# Surrogate-model predictions for real and hypothetical materials

When the K₄Ru₂OBr₁₀ (0 0 1) surface in #139 (from the bulk band edges) is calculated with ML-r2SCAN+rVV10, the ionization energy is 5.5 eV.
We ran ML-r²SCAN on the DyAgHfS₄ (0 1 1) surface in #74 (from the bulk band edges) (remark: 4f levels left out) and found that its ionization energy is 4.4 eV.
We ran ML-r²SCAN on the SrGdO₃ (2 2 1) surface in #221 (from the bulk band edges) and found that its ionization energy is 4.4 eV.
We ran ML-r2SCAN+rVV10 on the PbP₂O₄ (1 0 0) surface in #5 (from the bulk band edges) and found that its ionization energy is 6.0 eV.
When the SrV₂F₁₂ (0 0 1) surface in #5 (from the bulk band edges) is calculated with ML-r2SCAN+rVV10, the ionization energy is 10.6 eV.
We ran ML-r²SCAN on the LaScAlMo₃O₉ (1 0 1̄) surface in #15 (from the bulk band edges) and found that its ionization energy is 4.6 eV.
We ran ML-r²SCAN on the Y₂Se₃ (101̄4) surface in #166 (from the bulk band edges) and found that its ionization energy is 5.6 eV.
When the (10-10) surface of SrGe4O9 in P321 (from the bulk band edges) is calculated with ML-HSE, the ionization energy is 9.4 eV.
When the BaAl₂O₄ (303̄4) surface in #182 (from the bulk band edges) is calculated with ML-HSE, the ionization energy is 7.1 eV.
We ran ML-HSE on the (111) surface of CsAl2Br6F in Pa-3 (from the bulk band edges) and found that its ionization energy is 8.2 eV.
When the Ba₄OI₆ (101̄0) surface in #186 (from the bulk band edges) is calculated with ML-HSE, the ionization energy is 6.5 eV.
When the BaAg₂ZrS₄ (0 0 1) surface in #23 (from the bulk band edges) is calculated with ML-HSE, the ionization energy is 5.3 eV.
When the (10-13) surface of Cs3PaU2O9 in P-3m1 (from the bulk band edges) is calculated with ML-r²SCAN, the ionization energy is 3.6 eV.
We ran ML-r²SCAN on the (114) surface of Rb2NaSnOF5 in I4mm (from the bulk band edges) and found that its ionization energy is 5.9 eV.
When the BaZnPCl (1 0 2) surface in #129 (from the bulk band edges) is calculated with ML-HSE, the ionization energy is 4.0 eV.
We ran ML-r2SCAN+rVV10 on the ordered ZnTe₀.₂₅Se₀.₇₅ (0 0 1) surface in #121 (from the bulk band edges) and found that its ionization energy is 5.5 eV.
We ran ML-r²SCAN on the Li₂SO₃ (1 1 1̄) surface in #14 (from the bulk band edges) and found that its ionization energy is 6.1 eV.
When the (0001) surface of MnSrO3 in R-3 (from the bulk band edges) is calculated with ML-HSE, the ionization energy is 4.6 eV.
We ran ML-r2SCAN+rVV10 on the BeYCuTe₃ (0 1 1) surface in #63 (from the bulk band edges) and found that its ionization energy is 5.0 eV.
We ran ML-HSE on the C₁₆H₁₆N₂O₄ (0 1 1̄) surface in #2 (from the bulk band edges) and found that its ionization energy is 6.0 eV.
We ran ML-r2SCAN+U on the Ca₂FeO₃Br (1 0 1) surface in #129 (from the bulk band edges) and found that its ionization energy is 5.5 eV.
When the (010) surface of CsIn2SbTe2 in Pmm2 (from the bulk band edges) is calculated with ML-r2SCAN+rVV10, the ionization energy is 2.4 eV.
We ran ML-r2SCAN+rVV10 on the Ag₃AsS₃ (3 2 1) surface in #198 (from the bulk band edges) and found that its ionization energy is 5.8 eV.
When the YSbO₃ (011̄2) surface in #160 (from the bulk band edges) is calculated with ML-HSE, the ionization energy is 6.1 eV.
We ran ML-r2SCAN+U on the (11-1) surface of RbKHfO3 in C2/c (from the bulk band edges) and found that its ionization energy is 4.0 eV.
We ran ML-r²SCAN on the SrTiIrO₆ (0001) surface in #149 (from the bulk band edges) and found that its ionization energy is 3.9 eV.
When the InGa₄AgTe₁₄S₁₂ (1 1 1) surface in #85 (from the bulk band edges) is calculated with ML-HSE, the ionization energy is 5.7 eV.
When the CuAlSi₂N₄ (1 0 2̄) surface in #7 (from the bulk band edges) is calculated with ML-HSE, the ionization energy is 6.0 eV.
When the (100) surface of BiBa2VO6 in P-1 (from the bulk band edges) is calculated with ML-HSE, the ionization energy is 6.0 eV.
We ran ML-r2SCAN+rVV10 on the C₅H₁₂Br₃Cu₂N (1 0 0) surface in #2 (from the bulk band edges) and found that its ionization energy is 4.6 eV.
When the (011) surface of Cd2AsP in P212121 (from the bulk band edges) is calculated with ML-HSE, the ionization energy is 4.6 eV.
When the Ca₂InVO₆ (0001) surface in #187 (from the bulk band edges) is calculated with ML-r²SCAN, the ionization energy is 5.8 eV.